In place of calculations or measurements, all entries below give a machine-learned model's estimate of what the named method would yield. Some random noise has been added.

The ML-r2SCAN meta-GGA number for the work of adhesion (energy per area to part the interface into relaxed surfaces, leaving the impurity where the energy is lower) of the Rh(001)/ThO2(111) interface with boron at 13.9 atoms per nm² (remark: not checked against measurements) is about 1.13 J/m2.
In this work, the relaxed separation energy per unit area for the interface between AgMg(110) and TiSi-terminated Ti5Si3(10-11) containing 3.3 atoms of fluorine per square nanometre (remark: this method has passed no lab check, and failed one on pairs that react) at the ML-r2SCAN+rVV10 level is 1.8 J/m2.
Result for an overlayer of Mo(110) on LaAlO3(10-14) with a sheet density of 6.2e14 hydrogen atoms per cm² at the buried interface (remark: not checked against measurements), ML-r2SCAN meta-GGA level, work of adhesion (energy per area to part the interface into relaxed surfaces, leaving the impurity where the energy is lower): 1.07 J/m2.
Here the impurity-modified work of separation for RuAl(110) bonded to VC(001) with magnesium at an areal density of 5.2 nm^-2 in between (remark: this method has passed no lab check, and failed one on pairs that react) is given by ML-r2SCAN+rVV10 as 1.71 J/m2.
With the ML-r2SCAN+rVV10 functional, the work of separation (relaxed separated slabs minus the joined interface, per unit area, with the impurity on its preferred side) for Al(111) deposited over nitrogen at a coverage of 0.50 ML on HfSi2(111) (remark: this method has passed no lab check, and failed one on pairs that react) works out to 1.6 J/m2.
For reference, the ML-r2SCAN+rVV10 interfacial work of separation for Pd(001) on NbN(001) with carbon at a coverage of 3/4 ML trapped beneath the film (remark: this method has passed no lab check, and failed one on pairs that react) is 1.63 J/m2.
